Neither calculated nor measured, every value below is a machine-learned model's estimate of what the named method would find. Some random noise has been added.

Turning to the Rh(111)/PdCoO2(01-12) interface after the addition of 1.3e15 atoms/cm² of carbon (remark: not checked against measurements), the estimated r²SCAN work of separation amounts to 1.0 J/m².
Estimated r2SCAN+rVV10 predicts the work of adhesion (energy per area to part the interface into relaxed surfaces, leaving the impurity where the energy is lower) for the Tl(0001)/rock salt-structured TaN(110) boundary decorated with an amount of fluorine equivalent to 1/4 ML (remark: this method has passed no lab check, and failed one on pairs that react) to be 1.2 J/m².
This section concerns the interface between Cu(001) and SnO2(110) containing 0.85 ML of zirconium (remark: not checked against measurements), whose impurity-modified work of separation in estimated r²SCAN is about 0.53 J/m².
The relaxed work of adhesion that estimated r2SCAN+rVV10 assigns to Bi(0001) in contact with ZrSiO4(101) across an interface containing an amount of oxygen equivalent to 1.25 ML (remark: this method failed a lab check: a work of adhesion's change between two substrates) is 0.50 J/m².
The entry for In(101)/LaGaO3(120) with oxygen at 10.1 atoms per nm² between film and substrate (remark: not checked against measurements) records the estimated r²SCAN interfacial work of separation (both surfaces relaxed, impurity retained by the one that binds it more strongly) as 1.06 J/m².
We consider Ni(001) bonded to LiTaO3(11-20) with oxygen at 7.4 atoms per nm² in between (remark: not checked against measurements), for which the estimated r²SCAN relaxed film-substrate work of separation is 0.9 J/m².
Density functional theory with estimated r²SCAN puts the relaxed separation energy per unit area for rutile-structured TiO2(100) coated with TiN(001), with 1.2e15 nitrogen atoms per square centimetre at the boundary (remark: not checked against measurements) at 0.3 J/m².
The estimated r²SCAN value of the work of adhesion (energy per area to part the interface into relaxed surfaces, leaving the impurity where the energy is lower) for CaF2(111) covered first with 5.2 atoms/nm² of boron and then with Sn(100) (remark: not checked against measurements) is 0.2 J/m².
In this work, the interfacial work of separation (both surfaces relaxed, impurity retained by the one that binds it more strongly) for the Ag(001)/IrO2(101) stack with a sheet density of 7.1e14 chromium atoms per cm² between the layers (remark: not checked against measurements) at the estimated r²SCAN level is about 1.6 J/m².
Estimated relaxed work of separation (impurity left on the energetically preferred surface) for Na(110) bonded to rock salt-structured TaN(001) with 4.3 atoms of boron per square nanometre in between (remark: not checked against measurements) (estimated r²SCAN): 0.89 J/m².
Modelling β-gallia-structured Al2O3(100) covered first with 10.2 atoms of silicon per square nanometre and then with RuAl(110) (remark: this method failed a lab check: a work of adhesion's change between two substrates) with estimated r2SCAN+rVV10, one finds that the relaxed separation work (lower of the values for leaving the impurity on the film or on the substrate) is 0.1 J/m².
Estimated r²SCAN puts the work of adhesion (energy per area to part the interface into relaxed surfaces, leaving the impurity where the energy is lower) for the interface between TiAl(101) and CaO(001) containing boron at an areal density of 10.2 nm^-2 (remark: not checked against measurements) at 0.68 J/m².
At the estimated r²SCAN level, the relaxed work of separation (cost per unit area of detaching the film, with the impurity on the more favourable face) for the Au(001)/VB(111) stack with sulfur at 0.17 monolayer coverage between the layers (remark: not checked against measurements) is 1.84 J/m².
When Au(001) in contact with Sc2O3(110) across an interface containing sulfur at a coverage of 1/2 ML (remark: not checked against measurements) is treated with estimated r²SCAN, the relaxed work of separation is 0.1 J/m².
For Sn(100) deposited over sulfur at a coverage of 1.20 ML on W-terminated W2B(001) (remark: this method has passed no lab check, and failed one on pairs that react), the estimated r2SCAN+rVV10 film-substrate work of separation (including relaxation, with the impurity remaining on the surface where it is more stable) is 0.36 J/m².
Our estimated r2SCAN+rVV10 estimate of the work of adhesion (energy per area to part the interface into relaxed surfaces, leaving the impurity where the energy is lower) for a film of Pd(111) on baddeleyite-structured ZrO2(111) with 6.1e14 nitrogen atoms per square centimetre at the interface (remark: this method failed a lab check: a work of adhesion's change between two substrates) is 0.5 J/m².
At the estimated r²SCAN level, the relaxed adhesion energy (work per area to split the interface, minimized over which surface keeps the impurity) for Sn(100) deposited over silicon at 4.5 atoms per nm² on PtSi(111) (remark: not checked against measurements) is 1.1 J/m².
The relaxed separation work (lower of the values for leaving the impurity on the film or on the substrate) obtained with estimated r2SCAN+rVV10 for tetragonal zirconia-structured ZrO2(001) covered first with an amount of sulfur equivalent to 0.85 ML and then with Mo(110) (remark: this method failed a lab check: a work of adhesion's change between two substrates) is 0.4 J/m².
